Surrogate-model predictions

Calculations on Sc on interstitial sites, q = +1 in 4H-SiC with surrogate r2SCAN yield a migration energy of 2.63 eV.